Surrogate-model predictions

Crystal & Theory & Remark & Result \\
\hline
rhombohedral Ga₂O₃(0001) deposited on GeSb₂Te₄(0001) & ML-estimated r2SCAN+rVV10 & - & work of separation per unit area 0.4 J m⁻² \\
BiF₃(101) deposited on Li₃P(0001) & ML-estimated r2SCAN+rVV10 & - & work of separation per unit area 1.42 J m⁻² \\
Nb₂C(100) deposited on PbSe(100) & ML-estimated r2SCAN+rVV10 & this method failed a lab check: work of separation & work of separation per unit area 2.17 J m⁻² \\
P63/mmc Hf(10-11) on Pm-3m BaZrO3(110) & ML-estimated r2SCAN+rVV10 & this method failed a lab check: work of separation & work of separation per unit area 2.23 J m⁻² \\
Ir(100) deposited on NbGa₃(101) & ML-estimated r2SCAN+rVV10 & - & work of separation per unit area 4.7 J m⁻² \\
CrB(010) deposited on RuSb₂(110) & ML-estimated r2SCAN+rVV10 & this method failed a lab check: work of separation & work of separation per unit area 2.7 J m⁻² \\
Cmce CoGe2(111) on Pm-3m Cu3Au(100) & ML-estimated r2SCAN+rVV10 & - & work of separation per unit area 2.69 J m⁻² \\
Fm-3m Ag(110) on I4/mcm Nb5Ge3(110) & ML-estimated r2SCAN+rVV10 & - & work of separation per unit area 2.54 J m⁻² \\
PtCoO₂(011̄2) with a Ce(001) overlayer & ML-estimated r2SCAN+rVV10 & this method has passed no lab check, and failed one on pairs that react & interface separation energy 3.92 J m⁻² \\
Sn(101) deposited on BaMgF₄(010) & ML-estimated r2SCAN+rVV10 & this method failed a lab check: work of separation & work of separation per unit area 0.27 J m⁻² \\
CdCl₂(0001) deposited on GaF₃(011̄2) & ML-estimated r2SCAN+rVV10 & - & work of separation per unit area 0.15 J m⁻² \\
Ama2 Sr2GeSe4(100) on Fm-3m BaF2(110) & ML-estimated r2SCAN+rVV10 & - & work of separation per unit area 0.65 J m⁻² \\
Pca21 HfO2(110) on Ia-3 Dy2O3(110) & ML-estimated r2SCAN+rVV10 & - & work of separation per unit area 3.28 J m⁻² \\
YH₂(111) deposited on Ho(0001) & ML-estimated r2SCAN+rVV10 & - & work of separation per unit area 2.06 J m⁻² \\
I4/mcm KN3(100) on I41/amd CaCrO4(100) & ML-estimated r2SCAN+rVV10 & - & work of separation per unit area 0.73 J m⁻² \\
ZrTe₂(0001) deposited on PtGe(011) & ML-estimated r2SCAN+rVV10 & - & work of separation per unit area 0.53 J m⁻² \\